A fitted model's guesses for possibly hypothetical materials (not simulated directly):

formula, space group, case, functional, remark, result
Mg3Ga2Rh13N12, P4/nmm, -, ML-r2SCAN, -, estimated energy gap 0.0 eV
film of crystalline HfNbN2 on a-HfSiO4, -, -, ML-r2SCAN, a learned potential made the glass; this method failed a lab check, effective metal work function 4.8 eV
monoclinic InMgCuTe3, Cm, -, "ML-HSE06 with spin-orbit coupling where it matters, averaged at 300 K, over all directions", -, average effective mass of holes with the HSE06 hybrid functional 0.5 mₑ
monoclinic Li2Ge6Bi2Te5Se5, P21, -, ML-r²SCAN+rVV10, -, formation energy from the elements -0.3 eV per atom
orthorhombic AuSr2S, Cmcm, -, ML-r2SCAN, without LO-TO splitting, highest-frequency Γ mode without LO–TO splitting 215 cm^-1
hexagonal Zn3Mg7, P63mc, "V_Mg (q = 0), μ_Mg at the Mg-rich limit", ML-r2SCAN, -, energy of formation 0.5 eV
(110) tetragonal Ge2AlGa surface, I4mm, -, ML-r2SCAN, -, surface energy per unit area 0.8 J/m²
GdSi2/BeTe (110) interface, -, -, ML-r2SCAN, -, specific interfacial energy -0.4 J/m²
"melt-quenched amorphous B–Sr–Ge–O (23.8 at.% B, 13.4 at.% Sr, 4.6 at.% Ge and 58.2 at.% O)", -, -, ML-r2SCAN, a learned potential made the glass, εs 8
tetragonal Os2NiZnHf4, P-4m2, -, ML-r2SCAN, -, formation energy from the elements -0.5 eV per atom
hexagonal Zr (zirconium), P63/mmc, dilute Te solute, ML-r2SCAN, -, enthalpy of dissolution of the solute from its elemental form -1.1 eV
1L-GaSe supported on Y (10-10), -, -, ML-r²SCAN+rVV10, -, work of adhesion W_adh for rigid separation 5.5 J/m²
monoclinic VBi25O40, C2, "interstitial vanadium diffusion, ion charge: 2, path: the easiest", ML-r²SCAN on a learned potential's paths, -, activation energy for migration 1.6 eV
monoclinic Sr2GeO4 (strontium orthogermanate), P21/c, "(001)-oriented surface, from the bulk band edges", ML-HSE06, -, ionization energy 5.4 eV
orthorhombic CuMg2F6, Cmce, -, ML-r2SCAN, without LO-TO splitting, highest-frequency Γ mode without LO–TO splitting 573 cm^-1
In(101) on CaMoO4(112) (scheelite structure), -, -, ML-r²SCAN+rVV10 with HSE06 band edges, -, φBn 0.5 eV
amorphous Mg9Sb67Hf24, -, -, ML-r²SCAN+rVV10, a learned potential made the glass, Young's modulus 52 GPa
La3InSiTe7, P63, -, ML-r2SCAN, -, "directionally averaged lattice thermal conductivity κl at 300 K for a monoisotopic composition (Peierls–Boltzmann equation, r2SCAN) 0.8 W/mK"
orthorhombic SnZn3La2, Pmm2, -, ML-r2SCAN, -, elastic shear modulus 38 GPa
(111) monoclinic AgGa4Se4H3F8 surface, Cm, -, ML-r2SCAN, -, surface energy per unit area 0.3 J/m²
(010) orthorhombic ScGe3 surface, Cmcm, -, ML-r2SCAN, -, workfunction 4.7 eV
Ba2In2Bi3, C2/m, -, ML-HSE06, -, estimated energy gap 0.0 eV
amorphous Ga24Sb20Se30Te26, -, -, an ML model of a learned potential, -, mass density (ρ) 5.2 g cm⁻³
Al30H28N2O4, P-1, -, ML-HSE06, -, estimated energy gap 0.5 eV
KNbO3/PbZr0.75Ti0.25O3 on SrTiO3(001), -, -, an ML model of a dielectric-dependent hybrid with spin–orbit coupling, this method failed a lab check, CBM of the second layer relative to the first layer 1.1 eV
Cmcm ScGe(111) on Pna21 CdP2(100), -, -, ML-r²SCAN+rVV10 with HSE06 band edges, this method failed a lab check, φBn 1.0 eV
triclinic C6H8Te2O2, P-1, -, ML-HSE06, -, estimated energy gap 2.6 eV
"melt-quenched amorphous CaSiO (atomic ratio Ca:Si:O = 9:80:11, mass density 2.525 g cm⁻³)", -, -, ML-r²SCAN+rVV10, a learned potential made the glass, formation energy E_f -0.3 eV per atom
LaScO3/KTaO3 on SrTiO3(001), -, -, an ML model of a dielectric-dependent hybrid with spin–orbit coupling, this method failed a lab check, CBM of the second layer relative to the first layer -2.7 eV
(010) monoclinic Ga15AuAs15Cl surface, Cm, -, ML-r2SCAN, -, surface energy per unit area 0.5 J/m²
triclinic Ti16InBi7O44, P1, V_O, ML-DD-RSH-CAM, further charges may be stable, donor level (+/0) above Ev 4.0 eV
(001) tetragonal Be2PtFe surface, P4/mmm, -, ML-r2SCAN, -, workfunction 4.4 eV